# Values estimated by a neural network for possibly hypothetical materials (not simulated directly)

Task: estimate the ML-HSE06 + spin-orbit coupling result for the junction between Ge0.8125Si0.1875 and Sn0.03125Si0.96875, coherently strained to (001)-oriented GaAs (remark: this method failed a lab check).
Answer: conduction band offset E_c(Si0.96875Sn0.03125) − E_c(Si0.1875Ge0.8125) -0.66 eV

Q: What does ML-HSE06 + spin-orbit coupling give for the junction between In0.125Al0.625Ga0.25As and In0.3125Al0.6875As0.8125P0.1875, coherently strained to (110)-oriented Ge (remark: this method failed a lab check)?
A: The conduction band offset E_c(In0.3125Al0.6875As0.8125P0.1875) − E_c(In0.125Al0.625Ga0.25As) is -0.16 eV.

Task: estimate the ML-HSE06 + spin-orbit coupling result for the junction between Zn0.3125Hg0.6875Te and Mg0.875Cd0.125Te, coherently strained to (110)-oriented CdTe (remark: this method failed a lab check).
Answer: conduction band offset E_c(Cd0.125Mg0.875Te) − E_c(Hg0.6875Zn0.3125Te) 1.57 eV

Task: estimate the ML-HSE06 + spin-orbit coupling result for the junction between In0.375Al0.5625Ga0.0625N and In0.25Al0.4375Ga0.3125N, coherently strained to (10−10)-oriented CdO (remark: this method failed a lab check).
Answer: conduction band offset E_c(In0.25Al0.4375Ga0.3125N) − E_c(In0.375Al0.5625Ga0.0625N) 0.11 eV

Task: estimate the ML-HSE06 + spin-orbit coupling result for the junction between GaSb and Al0.9375In0.0625Sb, coherently strained to (001)-oriented In0.375Al0.625As (remark: this method failed a lab check).
Answer: conduction band offset E_c(In0.0625Al0.9375Sb) − E_c(GaSb) -0.15 eV

Task: estimate the ML-HSE06 + spin-orbit coupling result for the junction between In0.125Ga0.875As0.8125P0.1875 and AlSb0.25As0.75, coherently strained to (001)-oriented GaSb (remark: this method failed a lab check).
Answer: conduction band offset E_c(AlAs0.75Sb0.25) − E_c(In0.125Ga0.875As0.8125P0.1875) 0.67 eV

Task: estimate the ML-HSE06 + spin-orbit coupling result for the junction between GaSb0.9375As0.0625 and In0.25Al0.75As0.625Sb0.375, coherently strained to (001)-oriented GaAs (remark: this method failed a lab check).
Answer: conduction band offset E_c(In0.25Al0.75As0.625Sb0.375) − E_c(GaAs0.0625Sb0.9375) -0.09 eV

Q: What does ML-HSE06 + spin-orbit coupling give for AlP/In0.5Al0.5As0.3125P0.6875 on Al0.75Ga0.25P(001) (remark: this method failed a lab check)?
A: The conduction band offset E_c(In0.5Al0.5As0.3125P0.6875) − E_c(AlP) is 0.15 eV.